Machine-learning estimates, not calculations

Crystal	Functional	Work of separation [J/m²]
Fm3̄m CaF₂(110) grown on Pm3̄m KMgH₃(100)	ML-estimated r²SCAN+rVV10	0.59